Values estimated by a neural network for real and hypothetical materials

Within ML-r2SCAN+rVV10 with HSE06 band edges, Sc(0001) on a La2O3(0001) substrate is found to have an electron injection barrier of 0.76 eV.
Within ML-r2SCAN+rVV10 with HSE06 band edges, the orthorhombic Ca2SnO4(010)/monoclinic Te2O5(10-1) interface is found to have a valence-band offset (Ca2SnO4 minus Te2O5) of 0.19 eV.